Estimated by a model fitted to DFT

ML-estimated HSE06 predicts that the Ga_In-P_O complex in InGaZnO4 (space group P2/m) (an ordered alloy) (remark: shallow levels aren't counted) has a E(+3/+1) − E_VBM of 1.59 eV.

estimated HSE06 predicts that the Si_As substitutional defect adjacent to Sr on the Ga sublattice in CuAu-I ordered InGaAs2 (an ordered alloy) has a binding energy (positive if they attract) (Si_As(-1) + Sr_Ga(0) + 2 h⁺ → Si_As–Sr_Ga(+1)) of 0.52 eV.

ML-estimated HSE06 gives a nearest-neighbor pair of silicon at a boron site and lithium at a boron site in zinc-blende BAs a binding energy in the neutral charge state of 2.02 eV.

ML-predicted HSE06 predicts that the nearest-neighbour configuration of a single Al atom replacing Zr and substitutional As on the O site in Hf0.5Zr0.5O2 in hafnia's polar orthorhombic form, with Hf and Zr in alternate (001) planes has a complex binding energy, Al_Zr(-1) + As_O(+5) → Al_Zr–As_O(+4) of 3.16 eV.

estimated HSE06 gives Na on the Hf sublattice and Fe substituting for Hf side by side in polar orthorhombic HfO2 a stabilization energy of the pair in Fe_Hf(-2) + Na_Hf(-3) → Fe_Hf–Na_Hf(-5) of -0.84 eV.

ML-r2SCAN gives diffusing Hf interstitials with charge 0 in ZrO2 (space group P21/c) (monoclinic) a migration energy of 2.45 eV.

estimated HSE06 gives Be at an Y site next to a vacancy on the O site in cubic Y2O3 an equilibrium binding energy at mid-gap of 1.82 eV.

surrogate HSE06 gives Zn replacing a Ga atom next to an extra, interstitial O atom in β-Ga2O3 (remark: shallow levels aren't counted) a transition level below conduction band (+1/0) of 3.38 eV.

ML-HSE06 predicts that a complex of a Bi_C substitution and a Mg_Si substitution in 4H-SiC (space group P63mc) has a complex binding energy with E_F at mid-gap of 1.68 eV.

surrogate HSE06 predicts that a Mn_Si substitution next to P in place of one Si atom in β-Si3N4 (space group P63/m) has a binding energy (positive if they attract) (Mn_Si(0) + P_Si(+1) → Mn_Si–P_Si(+1)) of 0.27 eV.

surrogate HSE06 gives a complex of Ga on the Mg sublattice and K substituting for Mg at nearest-neighbour separation in rock-salt MgO a binding energy of the -2 complex of -0.22 eV.

ML-predicted HSE06 predicts that the Ag_Cd-Li_Cd complex in zinc-blende CdTe has a pair binding energy (Ag_Cd(0) + Li_Cd(-1) → Ag_Cd–Li_Cd(-1)) of 0.05 eV.

ML-HSE06 predicts that a complex of Li on the Ga sublattice and Cu at an interstitial site at nearest-neighbour separation in alpha-GaN has a binding energy (positive if they attract) (between neutral defects) of 5.53 eV.

ML-HSE06 gives the Hf_Al-Be_i pair in α-Al2O3 (remark: shallow levels aren't counted) a E(+3/+1) − E_VBM of 4.84 eV.

ML-estimated HSE06 gives a complex of Si substituting for Al and W replacing an Al atom in wurtzite AlN (space group P63mc) a binding energy for E_F pinned at the valence band's top of -1.66 eV.

surrogate HSE06 gives the Pd_Si-S_Si pair in silicon a binding energy of the neutral pair of 1.77 eV.

ML-estimated HSE06 predicts that a N_S substitution paired with Si in place of one Mo atom in bulk 2H-MoS2 has a pair binding energy (N_S(-1) + Si_Mo(-2) → N_S–Si_Mo(-3)) of -0.83 eV.

ML-predicted r2SCAN gives diffusing Au interstitials carrying total charge +1 in ZnSe (space group F-43m) (zinc-blende) a migration barrier of 0.45 eV.

ML-estimated r2SCAN gives the Ni_In-V_In pair with charge +4 in bixbyite In2O3 a migration barrier of 2.87 eV.

ML-HSE06 predicts that one P atom in place of a host Sc atom as a nearest neighbour of N on the O sublattice in C-type Sc2O3 has a binding energy (positive if they attract) (N_O(-1) + P_Sc(-2) → N_O–P_Sc(-3)) of 0.37 eV.

ML-predicted HSE06 predicts that Ga on C's site next to interstitial C in diamond (C) has an energy lowering upon pairing, Ga_C(+1) + C_i(+1) → Ga_C–C_i(+2) of 4.2 eV.

ML-predicted HSE06 predicts that Na occupying one Zn site as a nearest neighbour of the Re_Zn substitutional defect in B4 ZnO has a complex binding energy with E_F at the valence band's top of 1.39 eV.

surrogate HSE06 gives interstitial sulfur diffusion in GaP (space group F-43m) (zinc-blende, charge +1) a diffusion barrier of 1.23 eV.

estimated HSE06 gives Ca on the La sublattice paired with a single Nb atom replacing La at nearest-neighbour distance in hexagonal La2O3 a fixed-charge binding energy for Ca_La(-1) + Nb_La(0) → Ca_La–Nb_La(-1) of 0.16 eV.